{"formula": "Ra₆Np₃Bi₃BrNO₂₁", "sg": "P2₁/c", "xc": "ML-r2SCAN", "m_e* [m0]": 23.7}
{"formula": "GeSbSe", "sg": "Pnna", "xc": "ML-r2SCAN+rVV10", "m_e* [m0]": 0.43}